Calculated results with some random noise added

Q: What does approximate HSE06 give for Li occupying one Zn site as a nearest neighbour of a vacancy left by a missing Zn atom in wurtzite ZnO?
A: The 0/-1 charge-state transition energy above the VBM is 0.68 eV.